ML estimates for possibly hypothetical materials.

ML-RPBE run on (11-20) SmThCN surface (R3m) finished: H adsorption energy (RPBE) = -0.79 eV
ML-r2SCAN run on LaTaP2 (lanthanum tantalum phosphide) (Cmcm), (130) facet finished: r²SCAN ΔE_ads(N) = -1.54 eV